Estimates, from a fitted model

compound | ML-estimated bandgap [eV]
Zn4.98Mn0.02Te4Se, 2.2
Eu3B0.03Al0.97As3, 0.74
ordered KSe0.5S1.5, 2.3
sodium cesium bromide Na0.95Cs0.05Br, 6.9
La0.75Bi0.25TiNO2, 2.1
potassium magnesium selenide K2Mg3Se4 (P2/c), 3.6
sodium lithium vanadium oxide Na0.89Li0.11VO3 (C2/c), 2.9
CrZr2Cs4I12Cl3, 1.6